* LiLaHgF6 [P-31c]: ML-r²SCAN + SOC spin splitting of the conduction band 0 meV
* NiS2O7 [P21]: ML-r²SCAN + SOC spin splitting of the conduction band 0 meV
* AcTaON2 [P4mm]: ML-r²SCAN + SOC spin splitting of the conduction band 1 meV
* Ca3Sc2UN6 [C2/m]: ML-r²SCAN + SOC spin splitting of the conduction band 0 meV
* K3Bi2InS6 [C2/m]: ML-r²SCAN + SOC spin splitting of the conduction band 0 meV
* NbOTeBr [R3m]: ML-r²SCAN + SOC spin splitting of the conduction band 24 meV
* C6H10ClNO [C2/c]: ML-r²SCAN + SOC spin splitting of the conduction band 0 meV
* K2Zr(AsO4)2 [P-3]: ML-r²SCAN + SOC spin splitting of the conduction band 0 meV
* Ca2OBrF [C2/m]: ML-r²SCAN + SOC spin splitting of the conduction band 0 meV
* Se12H12SiNO3S [P21]: ML-r²SCAN + SOC spin splitting of the conduction band 3 meV
* KAg2VO4 [I-42d]: ML-r²SCAN + SOC spin splitting of the conduction band 0 meV
* Mg2GeTe4 [Pnma]: ML-r²SCAN + SOC spin splitting of the conduction band 0 meV
* KCa3F7 [C2/m]: ML-r²SCAN + SOC spin splitting of the conduction band 0 meV
* Rb2ZrAs2O6 [P21]: ML-r²SCAN + SOC spin splitting of the conduction band 2 meV
* LiCaYP6 [I41/a]: ML-r²SCAN + SOC spin splitting of the conduction band 0 meV
* KVOF4 [C2]: ML-r²SCAN + SOC spin splitting of the conduction band 0 meV
* LiScGa3BiO8 [P1]: ML-r²SCAN + SOC spin splitting of the conduction band 94 meV
* GdAgSn2TeSe3 [C2/m]: ML-r²SCAN + SOC spin splitting of the conduction band 0 meV
* Ba3NdScS6 [R-3c]: ML-r²SCAN + SOC spin splitting of the conduction band 0 meV
* LiMgPS4 [I-4]: ML-r²SCAN + SOC spin splitting of the conduction band 0 meV
* Ag2Mg3Cl8 [C2/m]: ML-r²SCAN + SOC spin splitting of the conduction band 0 meV
* CsGeSe3 [Cmc21]: ML-r²SCAN + SOC spin splitting of the conduction band 1 meV
* Sr(PF6)Cl [R3m]: ML-r²SCAN + SOC spin splitting of the conduction band 0 meV
* ScGaWO6 [P-31c]: ML-r²SCAN + SOC spin splitting of the conduction band 0 meV